Estimates from a network trained on simulations for materials that may not exist

We ran ML-r²SCAN on LaY5TiCu3Rh5 (space group P4/mmm) and found that its ΔH_f is -0.6 eV atom⁻¹.
When the LaCuOS(001)/monoclinic Ga₂O₃(100) heterojunction is calculated with ML-r²SCAN+rVV10 with HSE06 band edges, the ΔE_v (LaCuOS relative to Ga₂O₃) is 3.2 eV.
We ran ML-r²SCAN on the (001) surface of Ba2WO2N2 (space group C2/m) and found that its E_vac − E_VBM is 4.3 eV.
We ran ML-r²SCAN on selenium disulfide (space group R3̄m) and found that its r2SCAN high-frequency relative permittivity is 15.
When ThAl₄Si₂ (space group Cmmm) is calculated with ML-r²SCAN, the bulk modulus B_0 is 97 GPa.
When Sn(101) covered by Ba₂TiO₄(001) is calculated with ML-r²SCAN+rVV10 (remark: this method failed a lab check), the separation work is 0.7 J m⁻².
When La₃Ga₂BiSb₆ (space group P4/mmm) is calculated with ML-r²SCAN+rVV10, the Drude plasma energy ħΩ_p is 4.8 eV.
We ran ML-r²SCAN with HSE06's shift on SiO₂-BaO-TiO₂ glass (molar ratio 44:41:15) (remark: a learned potential made the glass; this method failed a lab check) and found that its predicted Tauc gap is 4.7 eV.
When the (0001) surface of Pb2SeI2 (space group R-3m) is calculated with ML-r²SCAN+rVV10, the E_vac − E_VBM is 6.2 eV.
We ran ML-r²SCAN on Sc₂O₃-Y₂O₃-SiO₂-Ta₂O₅ glass (molar ratio 38.1:33.6:23:5.3) (remark: a learned potential made the glass) and found that its energy of formation (E_form) is -3.5 eV atom⁻¹.
When the Sr₂Si(001)/InP(100) heterojunction is calculated with ML-r²SCAN+rVV10 with HSE06 band edges, the ΔE_v (Sr₂Si relative to InP) is 0.7 eV.
We ran ML-r²SCAN on a Sr₂Ca₃Ge₃(102) slab (space group I4/mcm) and found that its work function φ is 2.8 eV.
We ran an ML model of a learned potential on Te₃₅Ge₃₄Sb₃₁ glass and found that its density is 5.7 g/cc.
When P₁₅H₁₄ClN (space group Cc) is calculated with ML-r²SCAN+rVV10, the m_h* is 7 m_e.
When ZrO₂-Lu₂O₃-HfO₂ glass (molar ratio 74.7:9.9:15.4) is calculated with ML-r²SCAN+rVV10 (remark: a learned potential made the glass), the formation energy relative to the pure elements is -3.7 eV atom⁻¹.
We ran ML-GW (G0W0@r²SCAN) on Ta₉PO₂₅ (space group I4̄) and found that its predicted band gap is 4.9 eV.